According to ML-DFT (r2SCAN), Fe3ZnN [Pm-3m, cubic] has an E_form of -0.04 eV per atom.

At the ML-r2SCAN+rVV10 level, the interface between RuAl (110) and CrB-structured NbB (010) (remark: this method failed a lab check) shows an ideal work of separation (W_sep) of 4.54 J/m².